{"compound": "In3 La5", "space_group": "I4/mcm, No. 140", "method": "ML-r2SCAN", "G [GPa]": 16}
{"compound": "Pd6 Si4 Sr1", "space_group": "P-6m2, No. 187", "method": "ML-r2SCAN", "G [GPa]": 52}
{"compound": "Al1 B1 Be1", "space_group": "F-43m, No. 216", "method": "ML-r2SCAN", "G [GPa]": 146}
{"compound": "Ca1 H6 K1 Rh1", "space_group": "F-43m, No. 216", "method": "ML-r²SCAN+rVV10", "G [GPa]": 27}